| Compound | Symmetry | Method | Remark | Highest optical phonon frequency at Γ [cm^-1] |
|---|---|---|---|---|
| Mg₁₂Zn₆CdAg₂₁Pb₂ | No. 131 | ML-DFT-r2SCAN | without LO-TO splitting | 252 |